# Properties predicted by machine learning for known or invented materials

With ML-r2SCAN, quasi-harmonic to first order, we obtain for In₅C₃ in C2 a r²SCAN orientation-averaged coefficient of linear thermal expansion at room temperature of 14 ppm/°C.

With ML-HSE, we obtain for the P_O defect in Ba₃ZnO₄ in P2₁/m (remark: further charges may be stable) an ε(1-/0) − Ev of 2.1 eV.